Learned estimates of DFT results

[ML-r2SCAN+rVV10] BaHfSeS2 (P212121): formation energy = -2.1 eV per atom
[ML-r2SCAN+rVV10 with HSE06 band edges] cubic BaS (barium sulphide) (Fm-3m), Ba(S) defect (remark: further charges may be stable): ε(0/-1) − E_v = 3.1 eV
[ML-r2SCAN with hybrid band edges] Pr2O3/4H-SiC interface (remark: a learned potential made the glass; this method failed a lab check; 4f levels left out): conduction band offset (Pr2O3 relative to 4H-SiC) = -0.3 eV
[ML-r2SCAN with HSE06 band edges] monoclinic Ca2V2O7 (calcium pyrovanadate) (C2/m), F(O) defect, in the growth that favours it most (remark: further charges may be stable): defect formation energy E^f for a mid-gap Fermi level = 0.1 eV